Estimates, from a fitted model

ML-estimated Youngs modulus [GPa]
N2Nb2Si3Zr3, 310
F, 8.9
Fe1.8Cu0.2O3, 194
K0.99Cs0.01B5.67, 238
Sc0.2Yb1.8Si2O7, 189
Dy3Nb0.88Ta0.12O7, 199
TiSi4CO4, 135
Ta0.14Fe0.86, 230
HfV4C5, 443
cubic Ti0.87W0.13C (Fm-3m, cubic), 487
Pt0.39Rh0.61, 310
Fe1.69Ge2.31N0.86, 200
Ti3Al0.83Ga0.17C2, 295
Cu2CoO, 111
BaSm2Al2Bi2O10, 150
Fe23Pt6 (Fm-3m), 164
Zr2.5Ni2Sn0.5, 143
In1.09Rh0.91, 160
HfN0.9506O0.0294, 405
Ti3Si0.32Sn0.68C2, 290
Na2Ge2O5, 77
Co1.25Si0.5Ge0.5, 232
EuSn2, 63
Nb0.31Hf0.69B2, 558